README: all listed values are machine-learned estimates of what the stated method would give and should not be cited as calculations or measurements. Some random noise has been added.

Using ML-DFT (r2SCAN), we find that the segregation energy (dopant energy at the best interface site minus that inside the semiconductor) for the Al_Si substitutional defect at the interface of BaGe<sub>6</sub> on Si(110) (remark: an idealized interface) is -0.6 eV.
Applied to the Au(111)/Mo-terminated MoB<sub>2</sub>(0001) boundary decorated with an amount of Al equivalent to 3/4 ML (remark: this method has passed no lab check, and failed one on pairs that react), ML-r²SCAN+rVV10 gives the work of separation as 3.8 J/m².
The ML-hybrid DFT (HSE06) binding energy (positive if they attract) (between neutral defects) for Bi on O's site next to Sb on O's site in bixbyite In2O3 (Ia-3) is 0.3 eV.
Question: For a vacancy decorated with four C on adjacent substitutional sites in diamond-cubic Ge with the Li interstitial attached (remark: all defects neutral), what is the incremental interstitial binding energy in ML-hybrid DFT (HSE06)? Answer: about 2.9 eV.
With the ML-hybrid DFT (HSE06) functional, the E_bind for neutral pair from neutral constituents (> 0 is attractive) for a pair made of manganese in an interstitial position and a sulfur substitutional on oxygen in rutile SnO2 works out to 0.39 eV.
This section concerns the Ag(111)/Ni<sub>2</sub>Si(210) interface after the addition of O impurities at 9.7e14 cm⁻² (remark: this method has passed no lab check, and failed one on pairs that react), whose separation energy per unit area (after relaxation, impurity kept on the side that minimizes the energy) in ML-r²SCAN+rVV10 is 1.36 J/m².
[ML-hybrid DFT (HSE06)] The incremental binding energy (separate cluster and interstitial minus the combined complex, all neutral) for Pd at an interstitial site trapped by a single Te4V defect in Si is about 0.9 eV.
For a system consisting of N substituting for Si at the plane of contact between Ga (α-gallium) and Si(001) (remark: an idealized interface), the ML-DFT (r2SCAN) segregation energy (final minus initial energy as the dopant leaves the semiconductor interior for the best interface site) is -2.3 eV.
For the minimum segregation energy (interface minus semiconductor interior, at the most favourable site) of substitutional N on the Si site at the boundary between Si(001) and a film of Ta<sub>2</sub>Ni (relaxed from COD 1524530) (remark: an idealized interface), ML-DFT (r2SCAN) yields -2.9 eV.
